Estimates for ideal, clean interfaces

We ran ML-estimated r2SCAN+rVV10 on Co(100) [Fm-3m] grown on ZrH2(101) [I4/mmm] and found that its work per unit area to separate the interface into two free surfaces is 3.13 J/m2. When Fe3Si(111) [Fm-3m] grown on K2PtCl6(111) [Fm-3m] is calculated with ML-estimated r2SCAN+rVV10 (remark: this method failed a lab check: work of separation), the work per unit area to separate the interface into two free surfaces is 1.44 J/m2. We ran ML-estimated r2SCAN+rVV10 on Fm-3m Co2MnGa(110) on Fm-3m Rb2PbCl6(110) (remark: this method failed a lab check: work of separation) and found that its work per unit area to separate the interface into two free surfaces is 1.6 J/m2. We ran ML-estimated r2SCAN+rVV10 on Nb(110)/caesium chloride-type RuSi(110) (remark: this method has passed no lab check, and failed one on pairs that react) and found that its reversible work per unit area to separate the interface into two free surfaces is 4.2 J/m2. We ran ML-estimated r2SCAN+rVV10 on MgB2(10-10) [P6/mmm] grown on GaN(10-10) [P6_3mc] (remark: this method failed a lab check: work of separation) and found that its work per unit area to separate the interface into two free surfaces is 3.22 J/m2. When PaAs(100) [Fm-3m] grown on Zr5Ge3(10-10) [P6_3/mcm] is calculated with ML-estimated r2SCAN+rVV10, the work per unit area to separate the interface into two free surfaces is 2.86 J/m2. We ran ML-estimated r2SCAN+rVV10 on Ta2Si(112) [I4/mcm] grown on MgMoN2(0001) [P6_3/mmc] (remark: this method failed a lab check: work of separation) and found that its work per unit area to separate the interface into two free surfaces is 3.16 J/m2. When La(111) [Fm-3m] grown on WSi2(001) [I4/mmm] is calculated with ML-estimated r2SCAN+rVV10, the work per unit area to separate the interface into two free surfaces is 3.5 J/m2. We ran ML-estimated r2SCAN+rVV10 on I-42d CuInSe2(110) on I-42d AgInS2(110) and found that its work per unit area to separate the interface into two free surfaces is 1.09 J/m2. When Im-3m Nb(110) on I4/mmm Ca4P2O(101) is calculated with ML-estimated r2SCAN+rVV10 (remark: this method failed a lab check: work of separation), the work per unit area to separate the interface into two free surfaces is 1.83 J/m2. When WN(10-12) [P-6m2] grown on GdSb(100) [Fm-3m] is calculated with ML-estimated r2SCAN+rVV10, the work per unit area to separate the interface into two free surfaces is 3.22 J/m2. When IrSi(010) [Pnma] grown on Rh(110) [Fm-3m] is calculated with ML-estimated r2SCAN+rVV10, the work per unit area to separate the interface into two free surfaces is 4.26 J/m2. When Au(100) [Fm-3m] grown on PdS(100) [P4_2/m] is calculated with ML-estimated r2SCAN+rVV10 (remark: this method failed a lab check: work of separation), the work per unit area to separate the interface into two free surfaces is 1.49 J/m2. When HfB12(100) [Fm-3m] grown on TaN(10-10) [P-62m] is calculated with ML-estimated r2SCAN+rVV10, the work per unit area to separate the interface into two free surfaces is 4.36 J/m2. When ZrSi2(010) [Cmcm] grown on PdTe2(0001) [P-3m1] is calculated with ML-estimated r2SCAN+rVV10, the work per unit area to separate the interface into two free surfaces is 2.42 J/m2. We ran ML-estimated r2SCAN+rVV10 on HfMo2(110) [Fd-3m] grown on Ba2ZnSb2(011) [Ibam] (remark: this method failed a lab check: work of separation) and found that its work per unit area to separate the interface into two free surfaces is 2.06 J/m2. We ran ML-estimated r2SCAN+rVV10 on Pd(110) [Fm-3m] grown on TaIr3(111) [Pm-3m] and found that its work per unit area to separate the interface into two free surfaces is 4.19 J/m2. When R-3m Bi3Se4(0001) on Fm-3m Co(110) is calculated with ML-estimated r2SCAN+rVV10, the work per unit area to separate the interface into two free surfaces is 2.2 J/m2. When Ti3SiC2(0001) [P6_3/mmc] grown on CaZn2As2(0001) [P-3m1] is calculated with ML-estimated r2SCAN+rVV10 (remark: this method failed a lab check: work of separation), the work per unit area to separate the interface into two free surfaces is 2.78 J/m2. When Yb(111) [Fm-3m] grown on BaTiSi3O9(0001) [P-6c2] is calculated with ML-estimated r2SCAN+rVV10 (remark: this method failed a lab check: work of separation), the work per unit area to separate the interface into two free surfaces is 1.62 J/m2. When WC(11-20) [P-6m2] grown on Hf5Al3N(10-10) [P6_3/mcm] is calculated with ML-estimated r2SCAN+rVV10, the work per unit area to separate the interface into two free surfaces is 3.9 J/m2. We ran ML-estimated r2SCAN+rVV10 on BaAg5(0001) [P6/mmm] grown on Ti2Se(010) [Pnnm] and found that its work per unit area to separate the interface into two free surfaces is 1.94 J/m2. When ScNi2(100) [Fd-3m] grown on Sc5Ge3(10-10) [P6_3/mcm] is calculated with ML-estimated r2SCAN+rVV10, the work per unit area to separate the interface into two free surfaces is 3.23 J/m2. We ran ML-estimated r2SCAN+rVV10 on Ni3Sn4(100) [C2/m] grown on LaH2(111) [Fm-3m] and found that its work per unit area to separate the interface into two free surfaces is 2.2 J/m2. When LaCuOS(102) [P4/nmm] grown on CaO(100) [Fm-3m] is calculated with ML-estimated r2SCAN+rVV10, the work per unit area to separate the interface into two free surfaces is 0.69 J/m2. We ran ML-estimated r2SCAN+rVV10 on PrCd(110) [Pm-3m] grown on AlInN2(110) [Pmc2_1] [wurtzite (10-10)] (remark: this method failed a lab check: work of separation) and found that its work per unit area to separate the interface into two free surfaces is 2.44 J/m2. When Cu(111)/rock salt-type MgO(110) is calculated with ML-estimated r2SCAN+rVV10 (remark: this method failed a lab check: a work of adhesion's change between two substrates), the reversible work per unit area to separate the interface into two free surfaces is 1.59 J/m2. When LaPb3(100) [Pm-3m] grown on ZnAl2Se4(100) [I-4] is calculated with ML-estimated r2SCAN+rVV10 (remark: this method failed a lab check: work of separation), the work per unit area to separate the interface into two free surfaces is 0.64 J/m2. We ran ML-estimated r2SCAN+rVV10 on WSi2(001) [I4/mmm] grown on PtAl(110) [P2_13] and found that its work per unit area to separate the interface into two free surfaces is 3.34 J/m2. When Pm-3n V3Sb(100) on Pnma SrCO3(101) is calculated with ML-estimated r2SCAN+rVV10 (remark: this method failed a lab check: work of separation), the work per unit area to separate the interface into two free surfaces is 1 J/m2. We ran ML-estimated r2SCAN+rVV10 on P4/mmm FePd(101) on I4/m Ga2Te5(100) (remark: this method failed a lab check: work of separation) and found that its work per unit area to separate the interface into two free surfaces is 1.45 J/m2. We ran ML-estimated r2SCAN+rVV10 on Fm-3m Pt(111) on P3121 AlPO4(10-10) (remark: this method failed a lab check: work of separation) and found that its work per unit area to separate the interface into two free surfaces is 0.69 J/m2.